Crystal & Space group & Method & Imaginary part of the dielectric constant due to interband transitions at 0.5 eV \\
\hline
Ca$_{5}$Pt$_{6}$ & Cmmm & ML-DFT-r2SCAN & 29 \\
Ag$_{2}$Ga$_{6}$Bi & C2/m & ML-DFT-r2SCAN & 132 \\
Cd$_{2}$ZnBi$_{2}$ & Ibam & ML-r²SCAN+rVV10 & 35 \\
Zn$_{6}$Pd$_{9}$PtAu$_{2}$ & R-3m & ML-DFT-r2SCAN & 77 \\
Si2YAg3 & Cmmm & ML-DFT-r2SCAN & 37 \\
Mg3Sc2Zn15Cu12Ni8 & P3m1 & ML-DFT-r2SCAN & 131 \\
Y$_{12}$Hf$_{15}$Ag$_{5}$ & Cmmm & ML-DFT-r2SCAN & 72 \\
SrPd$_{8}$As$_{2}$ & C2/m & ML-DFT-r2SCAN & 70 \\
Mg2GeSn2 & P4/mbm & ML-DFT-r2SCAN & 96 \\
SrAuGaN & P4/nmm & ML-DFT-r2SCAN & 13 \\
Lu$_{3}$Sc$_{14}$Te$_{7}$As$_{9}$Se$_{3}$ & Amm2 & ML-DFT-r2SCAN & 5 \\
Sb8Zn2Cu & C2/m & ML-DFT-r2SCAN & 61 \\
AgBe4Ga3 & C2/m & ML-DFT-r2SCAN & 89 \\
SiNp$_{2}$S$_{4}$ & Fd-3m & ML-DFT-r2SCAN & 16 \\
Ca$_{2}$PdZn$_{6}$ & P-3m1 & ML-DFT-r2SCAN & 110 \\
LaZrPtGa & Amm2 & ML-DFT-r2SCAN & 59 \\